Rough figures, taken from calculations and perturbed at random

Crystal, Space group, System, Method, Remark, Result
diamond (C), -, N_C–N_C, approximate hybrid DFT (HSE06), -, binding energy (positive if they attract) (N_C(0) + N_C(0) → N_C–N_C(0)) 4.01 eV
cassiterite (SnO2), -, V_Sn–V_O, approximate hybrid DFT (HSE06), v_O–v_Sn can rearrange into a lower defect; v_Sn can rearrange into a lower defect, binding energy (positive if they attract) (v_O(+2) + v_Sn(-3) → v_O–v_Sn(-1)) 4.63 eV
zinc-blende GaP, F-43m, vacancy of Ga next to a vacancy of P, approximate hybrid DFT (HSE06), v_Ga can rearrange into a lower defect; v_P can rearrange into a lower defect, binding energy (positive if they attract) (v_Ga(-1) + v_P(+1) → v_Ga–v_P(0)) 2.22 eV
zircon-type ZrSiO4, -, P_Si–La_Zr, approximate hybrid DFT (HSE06), -, binding energy (positive if they attract) (La_Zr(-1) + P_Si(-1) → La_Zr–P_Si(-2)) 0.19 eV